Task: estimate the ML-r²SCAN result for InUSe2 (P-6m2).
Answer: resistivity times mean free path along worst axis 81 ×10⁻¹⁶ Ω m²

Q: What does ML-r²SCAN+rVV10 give for CsRbPdBr4 (Pmmm)?
A: The distance to the next valence band is 0.013 eV.

Task: estimate the ML-r²SCAN result for Ti12Zn2CoCuAu2 (Pm).
Answer: states at Fermi level with spin-orbit coupling 0.65 per eV per atom

Task: estimate the ML-r²SCAN result for Sr12Zn6In (C2).
Answer: reflectance (550 nm) 62.1 %